ML estimates (not first-principles results)

[ML-r²SCAN] BiSnNbO6 in No. 1: electronic permittivity = 5.17